Machine-learning estimates, not calculations

{"compound": "alpha-Al2O3", "system": "Fe on the Al site next to a H_i interstitial", "method": "ML-estimated HSE06", "remark": "shallow levels aren't counted", "transition level for +2/+1 relative to the VBM [eV]": 0.7}
{"compound": "zinc-blende ZnS", "system": "diffusing Sn interstitials [+4]", "method": "estimated r2SCAN", "migration barrier [eV]": 1.94}